{"formula": "LaIr5/Si (111) contact, with Ti segregated at the interface", "xc": "ML-r2SCAN with HSE06 band edges", "remark": "this method failed a lab check", "φBn [eV]": 0.53}
{"formula": "LaSe/diamond (111) contact", "xc": "ML-r2SCAN with HSE06 band edges", "remark": "this method failed a lab check", "φBn [eV]": 3.91}
{"formula": "ZrMo2 on CdTe(001)", "xc": "ML-r2SCAN with HSE06 band edges", "remark": "this method failed a lab check", "φBn [eV]": 0.42}
{"formula": "Sr5Ge3/diamond (001) contact", "xc": "ML-r2SCAN with HSE06 band edges", "remark": "this method failed a lab check", "φBn [eV]": 4.16}
{"formula": "SrSi/Cd2SeTe (110) contact", "xc": "ML-r2SCAN with HSE06 band edges", "remark": "this method failed a lab check", "φBn [eV]": -0.42}
{"formula": "YZn/3C-SiC (110) contact", "xc": "ML-r2SCAN with HSE06 band edges", "remark": "this method failed a lab check", "φBn [eV]": 0.68}
{"formula": "HfAl3/InP (001) contact", "xc": "ML-r2SCAN with HSE06 band edges", "remark": "this method failed a lab check", "φBn [eV]": 0.24}
{"formula": "YCo5 on ZnO(0001)", "xc": "ML-r2SCAN with HSE06 band edges", "remark": "this method failed a lab check", "φBn [eV]": -0.58}
{"formula": "ErH2/Si (110) contact, with Sb segregated at the interface", "xc": "ML-r2SCAN with HSE06 band edges", "remark": "this method failed a lab check; 4f levels left out", "φBn [eV]": 0.26}
{"formula": "MoPt2Si3/Si (111) contact, with F segregated at the interface", "xc": "ML-r2SCAN with HSE06 band edges", "remark": "this method failed a lab check", "φBn [eV]": 0.60}
{"formula": "PtSn/4H-SiC (0001) contact", "xc": "ML-r2SCAN with HSE06 band edges", "remark": "this method failed a lab check", "φBn [eV]": 1.69}
{"formula": "TiB/Si (111) contact, with S segregated at the interface", "xc": "ML-r2SCAN with HSE06 band edges", "remark": "this method failed a lab check", "φBn [eV]": 0.40}